A fitted model's guesses for known or invented materials (not first-principles results)

| crystal | theory | remark | static k value |
|---|---|---|---|
| amorphous La0.55Hf0.35Zr0.1Ox | ML-r2SCAN meta-GGA | a learned potential made the glass | 23.4 |
| amorphous Ta71La29 oxide | ML-r2SCAN meta-GGA | a learned potential made the glass | 19.8 |